Predictions of a model fitted to DFT for materials that may not exist (not calculations)

At the ML-r2SCAN+rVV10 level, the InP(111)A/HfIr3(100) interface (remark: this method failed a lab check) shows a work of separation of 3.9 J/m².
At the ML-r2SCAN+rVV10 with HSE06 band edges level, a Te monovacancy (V_Te) in CdSrTeSe [R3m] (remark: further charges may be stable) shows a transition level above valence band (0/-1) of 1.8 eV.